Output of a DFT surrogate for known or invented materials (not simulated directly).

At the ML-r²SCAN+rVV10 level, PbAl2Ge2O8 [P-3] shows a hole density-of-states effective mass of 12.1 m_0. At the ML-r²SCAN+rVV10 level, BaSrHf2Se6 [Pm-3m] shows a hole density-of-states effective mass of 1.61 m_0. According to ML-r²SCAN+rVV10, Cs₃RbCe₂S₆ [C2/m] has a hole density-of-states effective mass of 6.2 m_0. According to ML-DFT (r2SCAN), Na₂AgSb [F4̄3m] has a hole density-of-states effective mass of 0.89 m_0. According to ML-DFT (r2SCAN), Cs2NaScF6 [Fm-3m] has a hole density-of-states effective mass of 26.4 m_0. According to ML-r²SCAN+rVV10, C₆Ag₃FeAs₂O₅ [C2/c] has a hole density-of-states effective mass of 4.4 m_0. At the ML-DFT (r2SCAN) level, Sr₂H₃F [P3̄m1] shows a hole density-of-states effective mass of 0.68 m_0. At the ML-r²SCAN+rVV10 level, Cs₆Rb₉Np₅Pb₁₀S₃₀ [P3̄] shows a hole density-of-states effective mass of 5.0 m_0. According to ML-DFT (r2SCAN), LiBiF4 [P4/mmm] has a hole density-of-states effective mass of 4.9 m_0. At the ML-DFT (r2SCAN) level, Ra2BaOsO6 [P21] shows a hole density-of-states effective mass of 10.2 m_0. According to ML-DFT (r2SCAN), Ac₂HfO₅ [Pnma] has a hole density-of-states effective mass of 7.7 m_0. According to ML-r²SCAN+rVV10, Li2Zr6BCl15 [I4/mmm] has a hole density-of-states effective mass of 5.5 m_0. According to ML-r²SCAN+U, Ra3Nb2FeO9 [P-3m1] has a hole density-of-states effective mass of 10.8 m_0. At the ML-DFT (r2SCAN) level, Pb5ZnIn6S15 [Ama2] shows a hole density-of-states effective mass of 2.41 m_0. According to ML-DFT (r2SCAN), K₂LiTaSe₄ [P42₁2] has a hole density-of-states effective mass of 1.88 m_0. At the ML-r²SCAN+rVV10 level, TlHgInTe₄ [I4̄] shows a hole density-of-states effective mass of 1.06 m_0. According to ML-DFT (r2SCAN), BaCa₂ZnO₄ [Cmcm] has a hole density-of-states effective mass of 3.9 m_0. At the ML-r²SCAN+rVV10 level, Y₃AlGa₂Se₉ [Ama2] shows a hole density-of-states effective mass of 1.89 m_0. At the ML-DFT (r2SCAN) level, Y₃MnCsS₇ [P6₃] shows a hole density-of-states effective mass of 2.38 m_0. According to ML-r²SCAN+U, Na4ZrMn2O7 [P-1] has a hole density-of-states effective mass of 7.3 m_0. At the ML-DFT (r2SCAN) level, Fr2Cu3F8 [C2/m] shows a hole density-of-states effective mass of 12.6 m_0. According to ML-DFT (r2SCAN), alpha-HoSF has a hole density-of-states effective mass of 1.77 m_0. According to ML-r²SCAN+rVV10, Rb₂SrGePbO₄ [Pmmn] has a hole density-of-states effective mass of 2.33 m_0. According to ML-DFT (r2SCAN), CaAgScS3 [P21/m] has a hole density-of-states effective mass of 1.28 m_0.